ML-HSE predicts that Al2CoMnO6 [R3c] has a predicted bandgap of 2.76 eV. ML-HSE predicts that ordered Cs1.5K1.5FeP2O8 [C2/m] has a predicted bandgap of 3.79 eV. ML-DD-r2SCANH with spin-orbit coupling gives Rb2CuP [Cmcm] a predicted bandgap of 2.14 eV. ML-PBE0 predicts that Gd2ZrO5 [P2_1/c] has a predicted bandgap of 6.21 eV. ML-HSE predicts that ordered Zr0.5Ti0.25Hf0.25O2 [P2] has a predicted bandgap of 4.87 eV. ML-HSE gives TiCo3B2 [P6/mmm] a predicted bandgap of 0.00 eV. ML-HSE gives Na3SF [Ibam] a predicted bandgap of 3.71 eV. ML-HSE gives SrCu2Sb2O4S2 [I4/mmm] a predicted bandgap of 0.00 eV. ML-HSE gives Ca4Pb4FeAl3B4O24 [P-43m] a predicted bandgap of 2.68 eV. ML-HSE gives RbCuBeTe2 [I-4m2] a predicted bandgap of 2.13 eV. ML-DD-RSH-CAM with spin-orbit coupling gives Be5In4Ga4Te17 [I-4] a predicted bandgap of 1.68 eV. ML-G0W0 with spin-orbit coupling gives Mg3HgSe4 [Pmn21] a predicted bandgap of 3.05 eV. ML-HSE predicts that Cd2(NH3)F4 [R-3m] has a predicted bandgap of 4.65 eV. ML-GW (G0W0@r2SCAN) predicts that NiMgSe2 [Pmna] has a predicted bandgap of 0.98 eV. ML-HSE gives SrBAsO5 [P31] a predicted bandgap of 5.78 eV. ML-HSE predicts that Ga12O25 [C2/m] has a predicted bandgap of 4.14 eV.